Estimated by a model fitted to DFT

At the ML-estimated r2SCAN+rVV10 level, Pnma TiSi(110) on P63/mmc Zr2InN(10-10) shows an ideal work of separation (W_sep) of 1.68 J/m². At the ML-estimated r2SCAN+rVV10 level, I4/mmm In(101) covered by Pm3̄m VIr₃(100) shows an ideal work of separation (W_sep) of 3.59 J/m². At the ML-estimated r2SCAN+rVV10 level, Hf(0001)/SrMoO₄(112) (remark: this method failed a lab check: a work of adhesion's change between two substrates) shows a separation work of 2.45 J/m². At the ML-estimated r2SCAN+rVV10 level, Pm3̄m ScF₃(110) covered by Fm3̄m Al(100) (remark: this method failed a lab check: work of separation) shows an ideal work of separation (W_sep) of 0.43 J/m². At the ML-estimated r2SCAN+rVV10 level, R3̄m RbLaS₂(101̄4) covered by Pnma Ru₂Si(010) (remark: this method failed a lab check: work of separation) shows an ideal work of separation (W_sep) of 1.29 J/m². At the ML-estimated r2SCAN+rVV10 level, Fm3̄m PmPo(100) covered by Cmcm BaPd(010) shows an ideal work of separation (W_sep) of 1.12 J/m². According to ML-estimated r2SCAN+rVV10, Fm3̄m Co₂FeAl(111) covered by P4/mmm MnIr(110) has an ideal work of separation (W_sep) of 4.59 J/m². At the ML-estimated r2SCAN+rVV10 level, Fd3̄m La₂Zr₂O₇(110) covered by R3̄m RbDyO₂(101̄4) shows an ideal work of separation (W_sep) of 0.91 J/m². According to ML-estimated r2SCAN+rVV10, P-6m2 NbN(10-10) on R-3m KLaS2(10-14) (remark: this method failed a lab check: work of separation) has an ideal work of separation (W_sep) of 0.62 J/m². According to ML-estimated r2SCAN+rVV10, F4̄3m TmNiSb(100) covered by Fm3̄m Ag(100) (remark: this method failed a lab check: work of separation) has an ideal work of separation (W_sep) of 1.97 J/m². At the ML-estimated r2SCAN+rVV10 level, Fm3̄m ScSe(100) covered by Cmcm YGe₃(010) shows an ideal work of separation (W_sep) of 2.34 J/m². According to ML-estimated r2SCAN+rVV10, Fm-3m Pd(100) on P6/mmm HfB2(11-20) has an ideal work of separation (W_sep) of 4.74 J/m². According to ML-estimated r2SCAN+rVV10, P4₂/mnm MnF₂(100) covered by Fd3̄m MgCu₂(100) (remark: this method failed a lab check: work of separation) has an ideal work of separation (W_sep) of 1.49 J/m². At the ML-estimated r2SCAN+rVV10 level, C2/m NbAs2(001) on Cmcm SrSn(001) shows an ideal work of separation (W_sep) of 1.8 J/m². According to ML-estimated r2SCAN+rVV10, Cd(0001) on YPO4(100) (zircon structure) (remark: this method failed a lab check: a work of adhesion's change between two substrates) has a separation work of 0.44 J/m². According to ML-estimated r2SCAN+rVV10, Pmn21 Ag3PS4(100) on Fm-3m MgO(100) has an ideal work of separation (W_sep) of 0.57 J/m².